Surrogate-model predictions

We ran surrogate r2SCAN+rVV10 on a Pnma TiSi(001)/P3̄m1 HfS₂(0001) junction (remark: this method failed a lab check: work of separation) and found that its W_sep is 0.92 J/m2.
When a Pm3̄m ScRh₃(100)/Fm3̄m Au(100) junction is calculated with surrogate r2SCAN+rVV10, the W_sep is 3.52 J/m2.